Estimated by a model fitted to DFT

SrSe(100) on a K2UO4(001) substrate / estimated r²SCAN+rVV10 / work of separation 0.71 J/m²
W2B(211) on a BaNb4O6(100) substrate / estimated r²SCAN+rVV10 / work of separation 3.73 J/m²
Nb(110) on Ni2Si(210) (Co2Si structure) / estimated r²SCAN+rVV10 (remark: this method has passed no lab check, and failed one on pairs that react) / work of separation 4.37 J/m²
monoclinic HfO2(10-1) on a LiCl(100) substrate / estimated r²SCAN+rVV10 / work of separation 0.62 J/m²